Rough figures, taken from calculations and perturbed at random.

For C in a void of the film (site 1, with 1 Ti as neighbours) at a contact of amorphous Ti0.50(Si,Ge)0.50 on Si0.5Ge0.5, wide sample 9, the segregation energy from the bulk expected from approximate r2SCAN (VASP, relaxed) is about 0.78 eV.
Entry for P_Si at the a-Ti0.50(Si,Ge)0.50/Si0.5Ge0.5 interface (wide sample 3, layer 4, site 2, nearest neighbors: 1 Ge, 3 Si): approximate HSE06 (Ansatz, unrelaxed) segregation energy from the bulk = about -0.70 eV.
Q: What is the approximate r2SCAN (Ansatz, on VASP's structure, spin orbit: False) segregation energy from the bulk for Sn for Si in plane 1 (site 1, with 1 Ti, 2 Ge and 2 Si as neighbours) at a contact of amorphous Ti0.50(Si,Ge)0.50 on Si0.5Ge0.5, sample 9? A: about 0.06 eV.
For a system consisting of a-Ti0.50Si0.50/Si (wide contact sample 6, dopant: B_Si, plane 2, site 5, NN: 4 Si), the approximate HSE06 (Ansatz, unrelaxed) segregation energy from the bulk is -1.10 eV.
Based on approximate HSE06 + SOC, the segregation energy from the bulk for a substitutional antimony impurity at the amorphous-Co0.50Si0.50-on-Si contact (sample 2, atomic plane 1, Si site 3, first shell of 4 Co and 2 Si) is estimated at about -1.01 eV.
Method: approximate r2SCAN (Ansatz, on VASP's structure); property: segregation energy from the bulk; structure: B for Si in plane 4 (site 1, with 4 Si as neighbours) at a contact of amorphous Co0.50Si0.50 on Si, sample 3; value: -0.20 eV.
With approximate r2SCAN (VASP, relaxed, force limit: 0.01), the segregation energy from the bulk for Si-site Ga at the junction of amorphous Ti0.62(Si,Ge)0.38 with Si0.5Ge0.5 (sample no. 3, layer 2, site no. 1, local environment: 1 Ge, 3 Si) is about -0.14 eV.
Evaluating the segregation energy from the bulk for a-Mo0.33Si0.67/Si (contact sample 1, dopant: Al_Si, plane 3, site 1, NN: 4 Si) with approximate r2SCAN (VASP, relaxed) gives -0.2 eV.
